Crystal & Symmetry & Theory & Result \\
\hline
monoclinic Co3ZrO6 & #12 & ML-r2SCAN+U & cV(298 K) 0.49 J/(g K) \\
tetragonal Ag3Zn21Mg2Y4 & #115 & ML-r²SCAN & elastic tensor component C44 46 GPa \\
trigonal Ni11Nb3Hf3La5Sr12 & #156 & ML-r²SCAN & formation energy with SOC -0.1 eV atom⁻¹ \\
tetragonal Ga6Zn2MgSi3N12 & #139 & ML-r2SCAN shifted to the HSE06 gap & V-number 30 \\
monoclinic AlRb3O3 & #12 & ML-r²SCAN & electron density-of-states effective mass 0.4 m0 \\
orthorhombic Ir2NiMg2 & #65 & ML-r²SCAN & Im ε_inter at ħω = 1.5 eV 25 \\
BaPdS2(110)/hexagonal MoTe2(0001) heterojunction & - & ML-r2SCAN+rVV10 with HSE06 band edges & CBO (BaPdS2 − MoTe2) 0.3 eV \\
monoclinic V3La4PS16 & #14 & ML-r2SCAN+rVV10 & hydrostatic bulk modulus 43 GPa \\
tetragonal Al4GaNa & #123 & ML-r²SCAN & density of states at the Fermi level 0.29 per eV per atom \\
tetragonal Co3Pt2 & #139 & ML-r²SCAN & elastic tensor component C66 66 GPa \\
orthorhombic Cu2Zn2Zr3Y3SrBa & #63 & ML-r²SCAN & density of states at the Fermi energy 0.8 per eV per atom \\
Pb5Se7 & C2/m & ML-r2SCAN+rVV10 & hydrostatic bulk modulus 36 GPa \\